These calculated values have been blurred a little, so none is exact

Al, Al-site Ta with an adjacent Al vacancy, fcc | approximate r2SCAN | migration barrier (in all three dimensions) 2.12 eV
Si (space group Fd-3m), La interstitial in charge state +3, diamond-cubic | approximate r2SCAN (remark: At the highest saddle the closed shell isn't the lowest electronic state; If the spin changes on the way, to 2 unpaired electrons, the barrier in r2SCAN could be as low as 0.94 eV; If the spin changes on the way, to 2 unpaired electrons, the barrier in HSE06 could be as low as 1.17 eV) | migration energy (in all three dimensions) 0.59 eV
Cu (space group Fm-3m), Nb_Cu–V_Cu complex, fcc | approximate r2SCAN | migration barrier (in all three dimensions) 0.83 eV
BN, Al interstitial in the +1 charge state, hexagonal | approximate r2SCAN | diffusion barrier (within the (0 0 1) plane) 0.58 eV
tetragonal SrTiO3, interstitial Cl atom [+1] | approximate r2SCAN | migration energy (in all three dimensions) 1.25 eV
SnO (space group P4/nmm), interstitial N diffusion, tetragonal, charge -1 | approximate HSE06 (remark: In r2SCAN a form with the displaced host atom further from the guest, or the host further rearranged, lies up to 0.5 eV below the lowest compact form) | migration barrier (within the (0 0 1) plane) 2.32 eV
SnO2 (space group P42/mnm), Cl hopping via vacancies, rutile, on O's site, paired with a vacancy of O, charge +3 | approximate r2SCAN | energy barrier for diffusion (excluding formation) (in all three dimensions) 1.72 eV
Ga2O3 (space group C2/m), interstitial Sb diffusion, β-phase, charge +3 | approximate HSE06 | migration energy (along [0 1 0]) 1.4 eV